Reminder to self: ML-estimated phonon thermal conductivity of NdNb3Se6 = 1.43 W/(m K).
Inset: Zn2Cu(PO4)2; ML-estimated refractive index = 1.8.
The accepted ML-estimated band gap of Li2SrSiS4 is 4.1 eV.
Right, the ML-estimated formation enthalpy of magnesium bromate (P21) is -0.60 eV/atom.